Machine-learning estimates, not calculations

ML-predicted r2SCAN+rVV10 gives I4/mcm Fe2B(001) on I41/a CaWO4(001) (remark: this method failed a lab check: work of separation) a work of interfacial separation of 1.4 J/m².
ML-predicted r2SCAN+rVV10 gives the SnO2(110) (rutile structure)–Os(0001) interface (remark: this method failed a lab check: a work of adhesion's change between two substrates) a work of separation (WoS) of 2 J/m².
ML-predicted r2SCAN+rVV10 predicts that Mo(100) [Im-3m] grown on CuGaSe2(110) [I-42d] (remark: this method failed a lab check: work of separation) has a work of interfacial separation of 2.6 J/m².
ML-predicted r2SCAN+rVV10 predicts that P4/mmm MnIr(110) on I-42d CuInS2(110) (remark: this method failed a lab check: work of separation) has a work of interfacial separation of 2.2 J/m².
ML-predicted r2SCAN+rVV10 gives Ti2AlN(0001) [P6_3/mmc] grown on 4H SiC(10-10) (remark: this method failed a lab check: work of separation) a work of interfacial separation of 4.6 J/m².
ML-predicted r2SCAN+rVV10 gives Fm-3m NbC(100) on F-43m InAs(100) (remark: this method failed a lab check: work of separation) a work of interfacial separation of 1.1 J/m².
ML-predicted r2SCAN+rVV10 gives TaN(11-20) [P-6m2] grown on TiAlN2(001) [P4/mmm] [rock salt (100)] a work of interfacial separation of 3.7 J/m².
ML-predicted r2SCAN+rVV10 gives CuTe(001) [Pmmn] grown on Cs2TeCl6(110) [Fm-3m] (remark: this method failed a lab check: work of separation) a work of interfacial separation of 0.2 J/m².
ML-predicted r2SCAN+rVV10 gives the ZrSi2(001) (C49 structure)–Sc(0001) interface (remark: this method has passed no lab check, and failed one on pairs that react) a work of separation (WoS) of 3.1 J/m².
ML-predicted r2SCAN+rVV10 predicts that the Sc2Si2O7(110) (thortveitite structure)–Hf(0001) interface (remark: this method failed a lab check: a work of adhesion's change between two substrates) has a work of separation (WoS) of 1.6 J/m².
ML-predicted r2SCAN+rVV10 gives Ir(001) on K-ended KMgF3(001) (cubic perovskite structure) (remark: this method failed a lab check: a work of adhesion's change between two substrates) a work of separation (WoS) of 0.4 J/m².
ML-predicted r2SCAN+rVV10 predicts that Fd-3m Ca2Nb2O7(110) on P-43m Cu3VS4(110) has a work of interfacial separation of 0.7 J/m².
ML-predicted r2SCAN+rVV10 gives ZnV2O6(001) [C2/m] grown on SrBr2(100) [P4/n] a work of interfacial separation of 1 J/m².
ML-predicted r2SCAN+rVV10 gives P-6m2 InSe(0001) on Pnma BaCu2Se2(101) a work of interfacial separation of 0.2 J/m².
ML-predicted r2SCAN+rVV10 predicts that NiSb(10-11) [P6_3/mmc] grown on SrNb2O6(011) [P2_1/c] (remark: this method failed a lab check: work of separation) has a work of interfacial separation of 1.1 J/m².
ML-predicted r2SCAN+rVV10 predicts that P63/mmc Zr(0001) on Pm-3m Rb3AuO(110) (remark: this method failed a lab check: work of separation) has a work of interfacial separation of 1.6 J/m².